Values estimated by a neural network for real and hypothetical materials (not calculations):

Formula & Space group & Case & Method & Remark & Ionisation energy [eV] \\
\hline
tetragonal Ba8Sb4H2Se & I4/mmm & (101)-oriented surface, from the bulk band edges & ML-r2SCAN+rVV10 & - & 2.71 \\
tetragonal Sr3Y2O6 & I4/mmm & (103)-oriented surface, from the bulk band edges & ML-DFT-HSE06 & - & 3.92 \\
triclinic Rb2BaSrSbAs & P1 & (01-2)-oriented surface, from the bulk band edges & ML-DFT-HSE06 & - & 2.64 \\
trigonal Cd3Sb6O11 & P-3m1 & (10-10)-oriented surface, from the bulk band edges & ML-DFT-r2SCAN & - & 5.60 \\
monoclinic SnGeO3 & P2/c & (010)-oriented surface, from the bulk band edges & ML-DFT-r2SCAN & - & 5.59 \\
LaOBr & P4/nmm & (001) surface, from the bulk band edges & ML-r2SCAN+rVV10 & - & 7.40 \\
Y3SbO7 & Cmcm & (011) surface, from the bulk band edges & ML-DFT-HSE06 & - & 7.09 \\
monoclinic Na2SiS3 & P21/c & (001)-oriented surface, from the bulk band edges & ML-DFT-r2SCAN & - & 5.49 \\
Tm2BeS4 & Pnma & (110) surface, from the bulk band edges & ML-DFT-HSE06 & 4f levels left out & 7.23 \\
CdAlSiAs3 & P21 & (10-2) surface, from the bulk band edges & ML-DFT-HSE06 & - & 5.43 \\
orthorhombic Cu3Ta7O19 & Ama2 & (001)-oriented surface, from the bulk band edges & ML-r2SCAN+U & - & 6.58 \\
PbCd2I6 & R-3 & (21-31) surface, from the bulk band edges & ML-r2SCAN+rVV10 & - & 6.41 \\
monoclinic VO(SeO4) & C2/c & (113)-oriented surface, from the bulk band edges & ML-DFT-HSE06 & - & 8.53 \\
orthorhombic KPtPaS3 & Cmcm & (151)-oriented surface, from the bulk band edges & ML-DFT-HSE06 & - & 4.93 \\
rhombohedral HgGa4Sb4S & R3m & (0001)-oriented surface, from the bulk band edges & ML-DFT-HSE06 & - & 4.69 \\
antifluorite beryllium carbide & - & (110)-oriented surface, from the bulk band edges & ML-DFT-r2SCAN & - & 4.54 \\